# Approximate values from a learned model for known or invented materials (not first-principles results)

Formula, Space group, System, Method, Result
FeIrSn2(331) slab, "Fm-3m, #225", -, ML-r2SCAN, work function φ 4.45 eV
ordered W0.75Mo0.25Se1.5S0.5, "P3m1, #156", "neutral S-site vacancy (V_{S}), S-rich", ML-r²SCAN+rVV10, formation energy 3.61 eV
distrontium germanide (001) deposited on boron arsenide (110), -, -, ML-r²SCAN+rVV10 with HSE06 band edges, ΔE_v (Sr2Ge relative to BAs) 0.32 eV
Ba9In4H(101) slab, "I4/m, #87", -, ML-r2SCAN, r²SCAN adsorption energy of OOH 1.35 eV